Within ML-r2SCAN+rVV10, monolayer WS2 on Mo(110) is found to have a work of adhesion W_adh for rigid separation of 1.6 J m-2. an YGa contact to Ge(110) was studied in ML-DFT-r2SCAN, where its interface energy per unit area equals -0.5 J m-2. Within ML-DFT-r2SCAN, ScCsPoO (P4/nmm) is found to have a K_0 of 25 GPa. ordered Ba0.8Sr0.2O (R-3m) was studied in ML-DFT-HSE06, where its optical dielectric constant equals 3.6. the junction between CaHf0.5Ti0.5O3 and Ba0.5Pb0.5TiO3 on SrHf0.5Ti0.5O3(001) was studied in an ML model of a dielectric-dependent hybrid with spin–orbit coupling (remark: this method failed a lab check), where its ΔE_c (second layer relative to the first layer) equals -1.1 eV. Within ML-DFT-HSE06, Ba(NbO)2F8·H2O (Fdd2) is found to have a predicted band-gap energy of 5.8 eV. Within ML-DFT-r2SCAN, a (510)-oriented surface of La3CrBi3O12 (C222) (from the bulk band edges) is found to have a valence band maximum below the vacuum level of 5.5 eV. Within ML-r2SCAN+rVV10, a (110)-oriented surface of perovskite CaPbO3 is found to have a surface energy γ of 1.3 J m-2.